Estimated by a model fitted to DFT

formula & space group & system & method & remark & result \\
\hline
silicon & - & single C interstitial with Ti at a site normally held by Si as its nearest neighbour & surrogate HSE06 & - & fixed-charge binding energy (q = -1) 0.72 eV \\
cubic InP & F-43m & Be on In's site next to Sb on In's site & ML-predicted HSE06 & - & energy lowering upon pairing, Be_In(-1) + Sb_In(+1) → Be_In–Sb_In(0) 0.34 eV \\
β-Si3N4 & P63/m & Cr interstitial adjacent to a vacant Si site & estimated HSE06 & - & binding energy (positive if they attract) (Fermi level at the conduction band's bottom) 1.77 eV \\
monoclinic ZrO2 & P21/c & Li interstitial and the H_i defect side by side & estimated HSE06 & - & reaction energy gain for H_i(+1) + Li_i(+1) → H_i–Li_i(+2) -0.04 eV \\
zincite (ZnO) & - & Mg on Zn's site next to Te on O's site & ML-HSE06 & shallow levels aren't counted & transition level above valence band (+2/+1) 0.35 eV \\
tetragonal SrTiO3 & - & nearest-neighbor pair of an extra, interstitial N atom and Mo in place of one Sr atom & surrogate HSE06 & shallow levels aren't counted & ε(-1/-2) measured down from the conduction band edge 0.01 eV \\
SiC & F-43m & migration of interstitial Zr, 3C, charge 0 & ML-estimated HSE06 & - & migration barrier 1.91 eV \\
HfZrO4 & Pc & O interstitial as a nearest neighbour of Se at a site normally held by O, an ordered alloy & ML-HSE06 & shallow levels aren't counted & transition level above valence band (+2/0) 2.15 eV \\
ZnS & - & -1 state of Sc_Zn bound to a nearest-neighbour Zn vacancy, zinc-blende & estimated r2SCAN & - & long-range migration barrier 1.46 eV \\
wurtzite GaN & P63mc & substitutional Na on the Ga sublattice next to a V_Ga vacancy & ML-predicted HSE06 & shallow levels aren't counted & transition level above valence band (+1/0) 0.9 eV \\
wurtzite beryllium oxide & - & interstitial vanadium complexed with interstitial Li & ML-HSE06 & - & complex binding energy (Li$_{i}$[+] + vanadium$_{i}$[0] → (Li$_{i}$-vanadium$_{i}$)[+], positive = bound) 0.69 eV \\
zinc-blende BAs & - & H interstitial and a single F interstitial on neighbouring sites & surrogate HSE06 & - & defect-pair binding energy for F_i(-1) + H_i(-1) → F_i–H_i(-2) -0.19 eV \\
hexagonal La2O3 & - & complex of Sr at a La site and a K atom at an interstitial site & ML-estimated HSE06 & - & binding energy for all-neutral constituents 5.03 eV \\
α-quartz SiO2 & - & As_O-F_O complex & ML-predicted HSE06 & - & binding energy for E_F pinned at the conduction band's bottom 0.18 eV \\
Mo & - & B_Mo-V_Mo pair, bcc & ML-estimated r2SCAN & - & migration barrier 1.4 eV \\
bixbyite Sc2O3 & - & Ti_Sc-Ti_Sc complex & ML-predicted HSE06 & shallow levels aren't counted & ε(+1/0) referenced to the valence band edge 3.95 eV \\